Estimates, from a fitted model

Sample: NaYAs₂S₆. Known ML-estimated band gap: 2.44 electron-volts.